A fitted model's guesses (not simulated directly).

We ran an ML model of a dielectric-dependent hybrid + SOC on β-(In0.25Ga0.75)2O3/β-Al1.5In0.25Ga0.25O3, coherently strained to (−201)-oriented β-Al0.25In0.5Ga1.25O3 (remark: this method failed a lab check) and found that its hole barrier from the first layer into the second is 0.44 eV.
When Cr2K6Mg15O30Sn3 (Pmm2, No. 25) is calculated with ML-r2SCAN+rVV10, the estimated band gap is 0.76 eV.
We ran ML-r²SCAN on Al3MnScTa (R-3m, No. 166) and found that its shear modulus is 96 GPa.
We ran ML-r2SCAN+U on AlLiNb2O8V2 (C222_1, No. 20) and found that its bulk modulus is 181 GPa.
When GaAsP (P content 12.5%)/Al0.5625Ga0.4375As0.4375P0.5625, coherently strained to (110)-oriented AlP is calculated with ML-HSE06 + SOC (remark: this method failed a lab check), the electron barrier from the first layer into the second is -0.21 eV.
When a (331) slab of Mg2NSc6 (Fm-3m, No. 225) is calculated with ML-r²SCAN, the work function is 3.54 eV.
We ran ML-r²SCAN on La3ScZn3 (C2/m, No. 12) and found that its plasma frequency is 1.94 eV.
When CaMoO6Ra2 (C2/m, No. 12) is calculated with ML-HSE06, the energy of formation is -2.67 eV per atom.
We ran ML-r²SCAN on CaHg2O6Te (R-3, No. 148) and found that its hole mass is 3.18 m_e.
We ran ML-HSE06 on amorphous Al46Y37Si17 oxide (remark: a learned potential made the glass) and found that its estimated gap with tail states is 5.42 eV.
We ran ML-PBEsol on Ag2C3Ti5 (R-3m, No. 166) and found that its resistivity at 300 K is 35.3 μΩ cm.
We ran ML-r2SCAN with HSE06 band edges on Ca_As in AsCa3Sb (Pmmn, No. 59) (under the most favorable growth conditions for the defect) (remark: further charges may be stable) and found that its formation energy with Fermi level in mid gap is 2.34 eV.
When melt-quenched amorphous tungsten silicon zinc oxide (Si/(W+Si+Zn) = 0.13, Zn/(W+Si+Zn) = 0.09) is calculated with ML-r2SCAN+rVV10 (remark: a learned potential made the glass), the formation energy is -2.28 eV/atom.
When Mn6PH28C10NO10 (P21) is calculated with ML-r2SCAN+rVV10, the bulk modulus is 20.3 GPa.
We ran ML-r²SCAN on a (010) slab of AgCu2PSe4 (Pmn2_1, No. 31) and found that its surface energy is 0.18 J/m².
When a film of P4_132 Ta3Al2C(100) on Cmc2_1 BaZnF4(110), fit 3 is calculated with ML-r2SCAN+rVV10 with HSE06 band edges (remark: this method failed a lab check), the electron barrier is 1.83 eV.